Surrogate-model predictions

compound & method & remark & work of separation [J/m²] \\
\hline
I4/mcm Ir3Si(101) on I-42d CuInSe2(101) & ML-r2SCAN+rVV10 & this method failed a lab check: work of separation & 1.81 \\
PtIn2(110) (Fm-3m) on TiSb2(101) (I4/mcm) & ML-r2SCAN+rVV10 & - & 1.66 \\